non-crystalline Al<sub>11</sub>As<sub>10</sub>Te<sub>79</sub> (at.%) by ML-r²SCAN+D3 (remark: a learned potential made the glass) => formation energy per atom 0.00 eV/atom